an ML model of the study of adsorption in HSE06+D4 (starting from r2SCAN's structures) predicts that the Mn2AlSi8 (211) surface (Pnma, orthorhombic) has an E_ads of OH (HSE06+D4) of -1.46 eV.
ML-r2SCAN meta-GGA predicts that Y4Mg4Ag6Sn3Te12S7 (P63mc) has a predicted band-gap energy of 0.47 eV.
ML-r2SCAN meta-GGA predicts that La4Mg5In3Cu3Ir3 (P63mc, hexagonal) has a predicted band-gap energy of 0.00 eV.
ML-r2SCAN+rVV10 gives the Cr5B3(101) [I4/mcm]/potassium lutetium sulfide (0001) [R-3m] interface (remark: this method failed a lab check) an ideal work of separation of 0.48 J m⁻².
ML-r2SCAN meta-GGA gives Sr2CaPd3O6 (Pc, monoclinic) (for T = 300 K) an isotopically pure κph of 2.58 W m-1 K-1.
ML-r2SCAN meta-GGA gives Zr2Cu on top of α-Ga2O3(0001) an interfacial energy γ of -4.52 J m⁻².
ML-r2SCAN meta-GGA gives GaTaO4 (I41/a, tetragonal) (remark: without LO-TO splitting) a highest-frequency Γ mode without LO–TO splitting of 824 cm-1.
ML-r2SCAN meta-GGA predicts that La2Si4Ag15IrPt6 (I4/mmm) has a plasma frequency ωp of 3.61 eV.